ML estimates (not calculations).

compound  space group  functional  result
calcium gallium titanium oxide Ca$_3$Ga$_2$Ti$_4$O$_{14}$  C2, No. 5  ML-DFT (r2SCAN)  effective longitudinal optical phonon frequency 68.8 meV
magnesium cobalt indium nitride Mg$_8$Co$_3$In$_4$N$_5$  Immm, No. 71  ML-DFT (r2SCAN)  interband ε$_2$ at 3 eV 12.8